{"compound": "rhombohedral Al2O3(01-12) with an orthorhombic Sc2S3(001) overlayer", "method": "ML-r2SCAN+rVV10 with HSE06 band edges", "valence band offset ΔEv (positive if lower in the substrate) [eV]": 2.61}
{"compound": "cubic InP(111)A with a cubic Ar(100) overlayer, coincidence cell 3", "method": "ML-r2SCAN+rVV10 with HSE06 band edges", "valence band offset ΔEv (positive if lower in the substrate) [eV]": -6.10}
{"compound": "cubic ScNiSb(100) with a tetragonal InGaAs2(100) [zincblende (110)] overlayer", "method": "ML-r2SCAN+rVV10 with HSE06 band edges", "valence band offset ΔEv (positive if lower in the substrate) [eV]": -0.54}
{"compound": "trigonal Mg3Sb2(0001) with a cubic C(100) overlayer, coincidence cell 2", "method": "ML-r2SCAN+rVV10 with HSE06 band edges", "valence band offset ΔEv (positive if lower in the substrate) [eV]": -0.70}
{"compound": "cubic BaO(100) with a tetragonal PrOCl(001) overlayer", "method": "ML-r2SCAN+rVV10 with HSE06 band edges", "remark": "4f levels left out", "valence band offset ΔEv (positive if lower in the substrate) [eV]": -3.83}
{"compound": "tetragonal CuGaSe2(101) with a monoclinic Ta2O5(111) overlayer", "method": "ML-r2SCAN+rVV10 with HSE06 band edges", "valence band offset ΔEv (positive if lower in the substrate) [eV]": -3.16}
{"compound": "tetragonal Cu2ZnSnS4(001) with a tetragonal InGaSb2(100) [zincblende (110)] overlayer, coincidence cell 2", "method": "ML-r2SCAN+rVV10 with HSE06 band edges", "valence band offset ΔEv (positive if lower in the substrate) [eV]": 0.70}
{"compound": "rhombohedral InF3(01-12) with a tetragonal CdZnTe2(112) [zincblende (110)] overlayer", "method": "ML-r2SCAN+rVV10 with HSE06 band edges", "valence band offset ΔEv (positive if lower in the substrate) [eV]": 5.07}